Q: What does ML-DFT (r2SCAN) give for TiZn8In8SnPb4 in Pmmm?
A: The average interband dielectric loss factor ε″ over the 800–2500 nm band is 79.3.

Task: estimate the ML-DFT (r2SCAN) result for the magnesium yttrium zirconium arsenide Mg3YZr2As6 in C2/m.
Answer: average interband dielectric loss factor ε″ over the 800–2500 nm band 12.2